To the reader: each result here is what a machine-learned model estimates the named functional would give, not a calculation or measurement. Some random noise has been added.

Note on Pt(111) on tetragonal zirconia-type ZrO2(001) with B impurities at 9.0e14 cm⁻² where the two meet (remark: not checked against measurements): film-substrate work of separation (including relaxation, with the impurity remaining on the surface where it is more stable) with ML-predicted r2SCAN is about 1.67 J/m2.
The value we adopt for the ML-predicted HSE06 complex binding energy (sum of the two neutral formation energies minus that of the neutral pair) of one Br atom in place of a host O atom paired with interstitial Cl at nearest-neighbour distance in In2O3 (Ia-3) is 2.0 eV.
ML-predicted HSE06 predicts the pair dissociation energy (energy needed to split the neutral pair into isolated neutral defects) for Re on the Ge sublattice and Cr occupying one Ge site in adjacent positions in the Ge (Fd-3m) lattice to be 1.6 eV.
ML-predicted r2SCAN predicts the relaxed interfacial work of separation for an interface holding 2.4 N atoms per square nanometre between W(110) and aluminium diboride-type ScB2(10-11) (remark: not checked against measurements) to be 3.41 J/m2.
